# A fitted model's guesses for known or invented materials (not simulated directly)

- BeIn8Hg3Se16 (space group P-1): ML-DFT (r2SCAN) bulk modulus B 47.3 GPa
- NaLiReBr6 (space group P-31c, trigonal): ML-r2SCAN+rVV10 formation energy from the elements -1.04 eV atom⁻¹
- MgxZn1−xO (x = 0.1875)/ZnO heterojunction, strained to Mg0.3125Zn0.6875O (0001): ML-HSE06+SOC (remark: this method failed a lab check) conduction band discontinuity ΔE_c (positive if higher in ZnO) -0.27 eV
- Na4(OCN)I3 (101) (space group Pnma, orthorhombic), from the bulk band edges: ML-DFT (r2SCAN) ionization potential 6.08 eV
- CaAgSc (20-1) (space group C2/m, monoclinic): ML-DFT (r2SCAN) surface energy 0.73 J/m²
- Cd2Ni17 (110) (space group Cmcm, orthorhombic): ML-DFT (r2SCAN) surface energy 1.88 J/m²
- CaSnSiO5 (space group C2/c), C on O's site: ML-r2SCAN with HSE06 band edges (remark: further charges may be stable) transition level ε(+1/0) measured from the VBM 3.27 eV
- LiPO3NH3 (10-1) (space group C2, monoclinic): ML-DFT (r2SCAN) surface energy 0.49 J/m²